Predictions of a model fitted to DFT for possibly hypothetical materials

compound	symmetry	method	double refraction
La2AgSb3O11	Pna21	ML-hybrid DFT (HSE06)	0.029
K4BaI6	Cmcm	ML-hybrid DFT (HSE06)	0.019